# Output of a DFT surrogate for known or invented materials

[ML-r²SCAN+rVV10 with HSE06 band edges] single-layer BiOBr in contact with Bi(01-12) (remark: this method failed a lab check): electron barrier = -0.34 eV
[ML-r2SCAN] ordered CaGaSi0.75Ge0.25Rh3 (P-6m2): predicted band gap = 0.00 eV
[ML-r2SCAN] BaCaMgZn (F-43m): plasma frequency = 3.94 eV
[ML-r²SCAN+rVV10, quasi-harmonic to first order] Bi1 Ga2 Ni1 O4 Sc1 Ta1 (P4/nmm): mean linear thermal expansion at 300 K by r2SCAN = 9.2 10⁻⁶/K
[ML-HSE06] Ta2Fe4GaCo (P4/mmm): predicted band gap = 0.00 eV
[ML-r²SCAN+rVV10] amorphous In35Se42Te23 (remark: a learned potential made the glass): Young's modulus = 29.2 GPa
[ML-r²SCAN+rVV10 with HSE06 band edges] F-43m CdS(110)/I-42d CuGaS2(101) interface: valence offset (film less substrate) = -0.91 eV
[ML-r²SCAN+rVV10] Cu3 Nb1 Te4 (P3m1), (10-13) slab: ionization potential = 4.74 eV
[ML-r²SCAN, quasi-harmonic to first order] C2 Re1 (P63/mmc): mean linear thermal expansion at 300 K by r2SCAN = 3.5 10⁻⁶/K
[ML-r²SCAN with HSE06's shift] glassy arsenic-antimony-tellurium-selenium (13 at.% As, 23 at.% Sb, 43 at.% Te and 21 at.% Se) (remark: a learned potential made the glass; this method failed a lab check): predicted Tauc gap = 0.78 eV
[ML-r2SCAN] Ba2 O7 Ta2 (Cmc21): static dielectric constant = 51.4
[ML-r2SCAN] Hg3 I4 O18 V2 (P-6), T/K = 300: isotopically pure lattice thermal conductivity = 0.93 W/(m K)
[ML-r²SCAN+rVV10] glassy niobium-selenium-oxygen (5 at.% Nb, 61 at.% Se and 34 at.% O) (remark: a learned potential made the glass): formation energy = -0.54 eV/atom
[ML-r²SCAN+rVV10 with HSE06 band edges] In2 Se2 Te1 (I41md), V(Se) (remark: further charges may be stable): transition level above valence band (0/-1) = 1.76 eV
[ML-r²SCAN+U] BaCo2B2O6 (P1): formation energy = -2.33 eV/atom
[ML-HSE06] Cs2Al2As2O7 (Imm2) (remark: without LO-TO splitting): highest zone-center phonon = 974 cm-1
[ML-r2SCAN] B15 Cu16 P1 S32 (P-4), (001) slab: ionization potential = 5.24 eV
[ML-r²SCAN+rVV10 with HSE06 band edges] monolayer GeS on Ag(100) (remark: this method failed a lab check): electron barrier = 0.78 eV
[ML-HSE06] Be6 Cs1 Nb1 Te1 (P4122), V(Be)[0], in the beryllium-rich limit: formation energy = 1.09 eV
[ML-r2SCAN] Na2 Nb2 O7 Sr1 (I4/mmm) (remark: without LO-TO splitting): highest zone-center phonon = 804 cm-1
[ML-r²SCAN+rVV10] P-3m1 Pr2O2S(0001) with a P63/mmc Zr(0001) overlayer, lattice match 2 (remark: this method failed a lab check): work of separation = 1.90 J/m²
[ML-r2SCAN] Al1 Au2 Ca1 (R-3m): plasma frequency = 6.50 eV
[ML-r²SCAN+D3] glassy germanium-arsenic-selenium-sulfur (27 at.% Ge, 28 at.% As, 27 at.% Se and 18 at.% S) (remark: a learned potential made the glass): formation energy = -0.09 eV/atom
[ML-r²SCAN+U] Cr3 Na3 Nb1 O8 (Cmcm): electron effective mass = 3.4 m_e
[ML-r2SCAN] Nb3Os on CdZnTe2(001): interface energy = 0.99 J/m²
[ML-r2SCAN] Au3 Pd2 (P-3m1): shear modulus = 36.0 GPa
[ML-HSE06 with spin–orbit coupling] In0.125Al0.25Ga0.625Sb/Al0.625Ga0.375As0.0625Sb0.9375 heterojunction, pseudomorphic on GaAs(001) (remark: this method failed a lab check): electron barrier from the first layer into the second = -0.04 eV
[ML-r2SCAN] Cu1 La1 Mg4 (P2/m): shear modulus = 22.1 GPa
[ML-r2SCAN] Ba1 Se4 Tb2 (Pnma), (100) slab (remark: 4f levels left out): ionization potential = 4.61 eV
[an ML model of a dielectric-dependent hybrid with spin–orbit coupling] LaGa0.75Sc0.25O3/NaTa0.5Sb0.5O3 on Sr0.5Ca0.5HfO3(001) (remark: this method failed a lab check): electron barrier from the first layer into the second = -1.94 eV
[ML-r2SCAN] K2 Mo3 O12 Th1 (C2/c), (100) slab: ionization potential = 6.59 eV
[ML-r²SCAN+rVV10] glassy Al15Ta14.7Si3.7O66.6 (remark: a learned potential made the glass): formation energy = -3.07 eV/atom